Predictions of a model fitted to DFT for known or invented materials (not simulated directly):

compound & functional & remark & result \\
\hline
junction between GaAs and InₓAl₁₋ₓAs (x = 0.6875), coherently strained to (001)-oriented In₀.₉₃₇₅Al₀.₀₆₂₅As & ML-HSE06+SOC & this method failed a lab check & conduction band offset E_c(In₀.₆₈₇₅Al₀.₃₁₂₅As) − E_c(GaAs) 0.18 eV \\
junction between GaAs₁₋ₓSbₓ (x = 0.3125) and InₓGa₁₋ₓAs (x = 0.9375), coherently strained to (001)-oriented In₀.₆₈₇₅Ga₀.₃₁₂₅P & ML-HSE06+SOC & this method failed a lab check & conduction band offset E_c(In₀.₉₃₇₅Ga₀.₀₆₂₅As) − E_c(GaAs₀.₆₈₇₅Sb₀.₃₁₂₅) -0.59 eV \\
junction between InₓAl₁₋ₓAs (x = 0.75) and InₓAl₁₋ₓAs (x = 0.5), coherently strained to (001)-oriented InAs & ML-HSE06+SOC & this method failed a lab check & conduction band offset E_c(In₀.₅Al₀.₅As) − E_c(In₀.₇₅Al₀.₂₅As) 0.31 eV \\
junction between InₓAl₁₋ₓP (x = 0.125) and Ge, coherently strained to (110)-oriented GaAs & ML-HSE06+SOC & this method failed a lab check & conduction band offset E_c(Ge) − E_c(In₀.₁₂₅Al₀.₈₇₅P) 0.13 eV \\